Crystal, Symmetry, Functional, Remark, Result
RbScP2Se7, C2, ML-r2SCAN + SOC, -, VB spin splitting 13.3 meV
Ru2InSb5, P4/mmm, ML-DFT (r2SCAN), -, Ranganathan–Ostoja-Starzewski anisotropy index 1.1
Si3P3Pt6Rh13, Pmn2_1, ML-DFT (r2SCAN), -, reflectivity at the bottom of the spectral dip 54 %
Sc2Pt5Ge, Pbam, ML-DFT (r2SCAN), -, imaginary part of the dielectric function at 633 nm 31
LuSb3O6, P2_1, ML-r2SCAN+rVV10, -, magnetic moment 0.00 μ_B/atom
LiEuCu2F8, I422, ML-DFT (r2SCAN), -, vib. free energy (1000 K) -285 meV atom⁻¹
CsFe(HPO3)2, I-42d, ML-r2SCAN+U shifted to the HSE06 gap, -, direct-transition absorption coefficient α(589 nm) 0 per μm
Am14Ag3Ge7O11, I4_1/amd, ML-DFT (r2SCAN), -, density 11 g/cm3
VNi6Co, I4/mmm, ML-DFT (r2SCAN), -, density of states at the Fermi level 0.9 per eV per atom
Ba8AuGe2, C2/m, ML-DFT (r2SCAN), -, smallest principal plasma frequency 1.0 eV
Sc4Al4ZnPtRh, Cm, ML-DFT (r2SCAN), -, √⟨v_F²⟩ 3.6 ×10⁵ m/s
RuAl(110)/IrO2(101), -, ML-r2SCAN+rVV10, this method failed a lab check, metal–substrate work of adhesion Wa (not exceeding 2σ_metal) 3.5 J m⁻²